Approximate values: calculated results with some random noise added.

Density functional theory with approximate r2SCAN (VASP, relaxed, cells: 2, spin orbit: False) puts the change in n-type Schottky barrier height for the Sn-doped a-Zr0.50Si0.50/Si contact (sample 2, dopant on Si site 1 in plane 4, with 4 Si neighbors) at about 0.01 eV.
With approximate DFT-r2SCAN, the most negative segregation energy for P in hcp Co at 800 K is about -0.29 eV.
For Ge in place of Al, Ga or In at the interface of In0.5Al0.5P on In0.5Ga0.5P(001) (1.55×10¹⁴ per cm²), the energy at the In site in bulk In0.5Al0.5P relative to the main interface site expected from approximate DFT-r2SCAN is about 0.02 eV.
The predicted segregation energy normalized by the number of defects for a Σ13(134) grain boundary in Cu with S in hole 1 and C in hole 2 and O for its roomy atom, using approximate DFT-r2SCAN, is about -1.14 eV.
Method: approximate DFT-HSE06; property: association energy for neutral pair from neutral constituents (isolated defects minus complex); structure: the Ga_In–F_O pair in bixbyite In2O3 (Ia-3); value: about 0.33 eV.
The approximate DFT-HSE06 prediction for the association energy for neutral pair from neutral constituents (isolated defects minus complex) of Si on Al's site next to a vacancy of N in wurtzite AlN (P63mc) is about 2.20 eV.
We report the approximate r2SCAN+rVV10 with HSE06 band edges conduction band step from GaTe to WSi2N4 for WSi2N4 on GaTe as about 0.74 eV.
Turning to the Si0.75Ge0.25/Si(110) interface (remark: the alloy is an ordered stand-in), the approximate DFT-r2SCAN valence band step from Si to Si0.75Ge0.25 amounts to about 0.46 eV.
Using approximate DFT-r2SCAN, we find that the segregation energy from bulk Al0.25Ga0.75As for Mg in place of Al or Ga at the interface of Al0.25Ga0.75As on GaAs(001) (0.78×10¹⁴ per cm²) is -0.05 eV.
Note on phosphorus interstitial migration in GaN (P63mc, wurtzite, q=+3): upper bound to the energy barrier for migration in three dimensions with approximate DFT-r2SCAN is 1.3 eV.
For Bi in place of Ge at the interface of GaAs on Ge(001) (0.78×10¹⁴ per cm²), the approximate DFT-r2SCAN E_seg (from bulk Ge) is 0.02 eV.
The approximate r2SCAN+rVV10 data give the ideal work of separation (unrelaxed) for monolayer GaSe on a RuO2(110) electrode as about 0.62 J/m².
For the metastable (0/-1) CTL below the CBM of the K_i–S_O pair in alpha-quartz SiO2 (P3221) (remark: the host may rearrange around S_O–K_i(0); the host may rearrange around S_O–K_i(-1)), approximate DFT-HSE06 yields about 2.2 eV.
The (+3/+1) CTL above the VBM obtained with approximate DFT-HSE06 for the Si_Zn–F_O pair in wurtzite ZnO (remark: F_O–Si_Zn(+1) has rearranged away from the named sites; at or just beyond a band edge in HSE06) is 2.77 eV.
